Machine-learning estimates, not calculations

[ML-predicted r2SCAN] 4H-SiC, vacancy-assisted N on C sites (with V_C), q = -2: activation energy for migration = 3.85 eV
[estimated HSE06] HfO2, +3 state of vacancy-assisted N on O sites (with V_O), polar orthorhombic: migration energy = 1.26 eV